Rough figures, taken from calculations and perturbed at random

monoclinic HfO2 (space group P21/c), Ti on Hf's site next to interstitial H by approximate HSE06 hybrid DFT -> binding energy ((Ti_Hf-H_i)[0] formed from Ti_Hf[−1] + H_i[+1], positive means attraction) 0.42 eV
monoclinic zirconium oxide, Mg dopant on a Zr site paired with a Nb dopant on a Zr site by approximate HSE06 hybrid DFT -> binding energy ((Mg_Zr-Nb_Zr)[−3] formed from Mg_Zr[−2] + Nb_Zr[−1], positive means attraction) -0.55 eV
BN (space group F-43m), Be on B's site next to O on N's site by approximate HSE06 hybrid DFT -> binding energy (neutral defects, positive means attraction) 6.63 eV
hexagonal lanthanum(III) oxide (space group P-3m1), Sr dopant on a La site paired with a La vacancy by approximate HSE06 hybrid DFT (remark: Sr_La–v_La(+1) can rearrange into a lower defect; the host may rearrange around Sr_La–v_La(+1); a lower state of Sr_La–v_La(+1) may be missing; the host may rearrange around Sr_La(+1); the host may rearrange around v_La(0)) -> binding energy ((Sr_La-V_La)[+1] formed from Sr_La[+1] + V_La[0], positive means attraction) 1.62 eV
sapphire (aluminium oxide), Y dopant on an Al site paired with an O vacancy by approximate HSE06 hybrid DFT -> binding energy ((Y_Al-V_O)[+2] formed from Y_Al[0] + V_O[+2], positive means attraction) 1.4 eV
beta-trisilicon tetranitride, C dopant on a Si site paired with a Ti dopant on a Si site by approximate HSE06 hybrid DFT -> binding energy ((C_Si-Ti_Si)[0] formed from C_Si[0] + Ti_Si[0], positive means attraction) 0.4 eV
InGaZnO4 (space group P2/m), Al on Ga's site next to interstitial H, an ordered alloy by approximate HSE06 hybrid DFT -> binding energy (n-type limit, E_F = E_c, positive means attraction) -0.03 eV
bromellite (beryllia), beryllium–oxygen divacancy by approximate HSE06 hybrid DFT -> binding energy (neutral defects, positive means attraction) 8.01 eV
zinc-blende SiGe, B dopant on a Ge site paired with H at an interstitial site, compositionally ordered alloy by approximate HSE06 hybrid DFT -> binding energy (p-type limit, E_F = E_v, positive means attraction) 0.98 eV
wurtzite GaN (space group P63mc), B on Ga's site next to interstitial N by approximate HSE06 hybrid DFT -> binding energy ((B_Ga-N_i)[+1] formed from B_Ga[0] + N_i[+1], positive means attraction) 0.57 eV
β-gallia, Ca dopant on a Ga site paired with a Ga vacancy by approximate HSE06 hybrid DFT (remark: Ca_Ga–v_Ga(0) can rearrange into a lower defect; Ca_Ga–v_Ga can rearrange into a lower defect; v_Ga can rearrange into a lower defect) -> binding energy (neutral defects, positive means attraction) 2.26 eV
2H-aluminium nitride, Ga dopant on an Al site paired with a Zr dopant on an Al site by approximate HSE06 hybrid DFT -> binding energy ((Ga_Al-Zr_Al)[0] formed from Ga_Al[0] + Zr_Al[0], positive means attraction) -0.32 eV
quartz (silicon dioxide) (space group P3221), Zr dopant on a Si site paired with K at an interstitial site by approximate HSE06 hybrid DFT -> binding energy (neutral defects, positive means attraction) 1.24 eV
diamond cubic elemental silicon (space group Fd-3m), substitutional B dopant paired with a substitutional Zn dopant by approximate HSE06 hybrid DFT -> binding energy ((B_Si-Zn_Si)[−1] formed from B_Si[−1] + Zn_Si[0], positive means attraction) 0.11 eV
rhombohedral perovskite lanthanum aluminum oxide, N dopant on an O site paired with a Sr dopant on a La site by approximate HSE06 hybrid DFT -> binding energy ((N_O-Sr_La)[−1] formed from N_O[0] + Sr_La[−1], positive means attraction) -0.23 eV
hafnon (hafnium orthosilicate), B dopant on a Si site paired with an O vacancy by approximate HSE06 hybrid DFT (remark: B_Si–v_O(-5) has rearranged away from the named sites; some electrons of B_Si–v_O(-5) may be the host's own; B_Si–v_O(-5) may not be converged; some electrons of v_O(-3) may be the host's own) -> binding energy (n-type limit, E_F = E_c, positive means attraction) -1.42 eV
zinc-blende gallium(III) arsenide, B dopant on a Ga site paired with a Si dopant on an As site by approximate HSE06 hybrid DFT (remark: B_Ga–Si_As(-1) can rearrange into a lower defect) -> binding energy ((B_Ga-Si_As)[−1] formed from B_Ga[0] + Si_As[−1], positive means attraction) 0.21 eV
bixbyite indium sesquioxide, Ga dopant on an In site paired with a N dopant on an O site by approximate HSE06 hybrid DFT -> binding energy ((Ga_In-N_O)[+1] formed from Ga_In[0] + N_O[+1], positive means attraction) 0.29 eV
4H-carborundum, B dopant on a Si site paired with a S dopant on a C site by approximate HSE06 hybrid DFT -> binding energy ((B_Si-S_C)[+1] formed from B_Si[−1] + S_C[+2], positive means attraction) 2.65 eV
molybdenite (molybdenum(IV) sulfide) (space group P63/mmc), Ta dopant on a Mo site paired with a Mo vacancy by approximate HSE06 hybrid DFT -> binding energy ((Ta_Mo-V_Mo)[0] formed from Ta_Mo[−1] + V_Mo[0] + h⁺, positive means attraction) 0.47 eV
zirconium orthosilicate (space group I41/amd), P dopant on a Si site paired with an Y dopant on a Zr site by approximate HSE06 hybrid DFT -> binding energy (E_F = E_v + E_g/2, positive means attraction) 0.57 eV
2H-tungsten(IV) selenide (space group P63/mmc), N dopant on a Se site paired with a W vacancy by approximate HSE06 hybrid DFT -> binding energy (E_F = E_v + E_g/2, positive means attraction) -0.06 eV
HfZrO4 (space group Pc), Al on Zr's site next to Mg on Hf's site, an ordered alloy by approximate HSE06 hybrid DFT (remark: the host may rearrange around Al_Zr–Mg_Hf(0); Al_Zr–Mg_Hf can rearrange into a lower defect; the host may rearrange around Mg_Hf(0)) -> binding energy ((Al_Zr-Mg_Hf)[0] formed from Al_Zr[0] + Mg_Hf[0], positive means attraction) 1.5 eV
MgO (space group Fm-3m), N on O's site next to a vacancy of Mg by approximate HSE06 hybrid DFT (remark: N_O–v_Mg(+3) can rearrange into a lower defect; N_O–v_Mg can rearrange into a lower defect) -> binding energy ((N_O-V_Mg)[+3] formed from N_O[+3] + V_Mg[0], positive means attraction) 5.09 eV